Sc6B6P4C3Se3S2 (space group C2/m), (100) slab by ML-RPBE → E_ads of H2O (RPBE) -0.5 eV
Cd2ZnS3 (space group Imm2), As on S's site by an ML model of the study of a defect (r2SCAN, against HSE06's band edges, with one trapped carrier's self-interaction removed) (remark: further charges may be stable) → formation energy of the defect with the Fermi level at mid-gap, under growth conditions that favour it 1.1 eV
CrNi6Sn (space group P4/mmm) by ML-r²SCAN → shear modulus of elasticity 89 GPa
Ti2Ga/zinc sulfide (001) by ML-r²SCAN → energy per unit interface area 0.0 J/m^2
Sb6AgTe2 (space group Pnma) by ML-r²SCAN → shear modulus of elasticity 15 GPa
interface of In0.5Al0.3125Ga0.1875As with In0.5Al0.4375Ga0.0625As0.5Sb0.5 grown on GaAs0.375Sb0.625(110) by ML-HSE06 + spin-orbit coupling (remark: this method failed a lab check) → ΔE_v (first layer relative to the second layer) -0.5 eV
Ra2Mn2PbO7 (space group P63/mmc) by ML-r2SCAN+U and HSE06 → high-frequency relative permittivity 5.0
Fd-3m LaNi2(111) on R-3m Sr3P2O8(0001) by ML-r2SCAN+rVV10 with HSE06 band edges (remark: this method failed a lab check) → Schottky barrier height for electrons 2.3 eV